Wherever a method is named below, the value is a machine-learned estimate of what it would give, not a calculation or measurement. Some random noise has been added.

For reference, the ML-predicted r²SCAN work of adhesion (energy per area to part the interface into relaxed surfaces, leaving the impurity where the energy is lower) for the Ag(111)/rock salt-type TaN(001) interface with an amount of sulfur equivalent to 0.38 ML (remark: not checked against measurements) is about 0.5 J m-2.
At the ML-predicted r²SCAN level, the interfacial work of separation for a film of Cr(110) on Ta2C(01-11) with chlorine at an areal density of 10.3 nm^-2 at the interface (remark: not checked against measurements) is 0.7 J m-2.
Using ML-predicted r2SCAN+rVV10, we find that the work of separation (relaxed separated slabs minus the joined interface, per unit area, with the impurity on its preferred side) for Bi(0001) in contact with Ti2N(111) across an interface containing 2.3 atoms of oxygen per square nanometre (remark: this method has passed no lab check, and failed one on pairs that react) is about 0.7 J m-2.
Checked the ML-predicted r2SCAN+rVV10 interfacial work of separation for the Ag(111)/tetragonal zirconia-type ZrO2(001) boundary decorated with 0.72 ML of fluorine (remark: this method failed a lab check: a work of adhesion's change between two substrates) and got 1.4 J m-2.
Modelling the Sn(100)/β-gallia-type Al2O3(100) interface with carbon at a dose of 7.2e14 cm^-2 (remark: this method failed a lab check: a work of adhesion's change between two substrates) with ML-predicted r2SCAN+rVV10, one finds that the relaxed film-substrate work of separation is 0.2 J m-2.
With ML-predicted r²SCAN, the relaxed interfacial work of separation for the AgMg(110)/MoB2(10-14) interface with 12.8 sulfur atoms per square nanometre (remark: not checked against measurements) is about 1.14 J m-2.
As for a layer of Ag(111) on a substrate of LaScO3(001) with an amount of oxygen equivalent to 0.50 ML sandwiched between them (remark: this method failed a lab check: a work of adhesion's change between two substrates), the interfacial work of separation (both surfaces relaxed, impurity retained by the one that binds it more strongly) with ML-predicted r2SCAN+rVV10 comes out at about 1.5 J m-2.
Within ML-predicted r2SCAN+rVV10, the work of separation for the Au(111)/RuO2(101) junction incorporating 1/2 ML of chlorine (remark: this method has passed no lab check, and failed one on pairs that react) comes to 1.0 J m-2.
For the relaxed work of adhesion of LaPO4(010) covered first with 7.0e14 zirconium atoms per square centimetre and then with Sb(0001) (remark: this method failed a lab check: a work of adhesion's change between two substrates), ML-predicted r2SCAN+rVV10 yields 0.40 J m-2.
Within the ML-predicted r2SCAN+rVV10 approximation, the relaxed work of separation (cost per unit area of detaching the film, with the impurity on the more favourable face) for the Pb(111)/V-terminated V2AlC(0001) interface with chlorine impurities at 3.2e14 cm⁻² (remark: this method has passed no lab check, and failed one on pairs that react) takes the value about 1.58 J m-2.
